Predictions of a model fitted to DFT for known or invented materials:

Compound & Symmetry & Method & Remark & Result \\
\hline
Si0.125Ge0.875/In0.125Al0.875As0.6875Sb0.3125 on InP(001) & - & ML-HSE06 with spin–orbit coupling & this method failed a lab check & conduction band step from Si₀.₁₂₅Ge₀.₈₇₅ to In₀.₁₂₅Al₀.₈₇₅As₀.₆₈₇₅Sb₀.₃₁₂₅ 0.57 eV \\
cesium magnesium neptunium oxide Cs₃MgNp₂O₉ & P3̄m1 & ML-HSE06 & - & predicted band-gap energy 1.44 eV \\
RuZn₃/GaP(110) & - & ML-r2SCAN & - & areal energy density of the interface 0.95 J m-2 \\
Ge₀.₆Al₀.₄O₁.₈ on a 4H-SiC substrate & - & ML-r2SCAN with hybrid band edges & a learned potential made the glass; this method failed a lab check & conduction band offset (Ge₀.₆Al₀.₄O₁.₈ minus 4H-SiC) 0.22 eV \\